A fitted model's guesses for possibly hypothetical materials (not simulated directly).

ML-r²SCAN+rVV10 run on cubic ScB12(111)/ferroelectric orthorhombic ZrO2(100) interface finished: minimum interfacial distance = 1.43 Å
ML-r²SCAN+rVV10 run on Pnma CuSbS2(001) on Im-3m Li(110) finished: minimum interfacial distance = 2.25 Å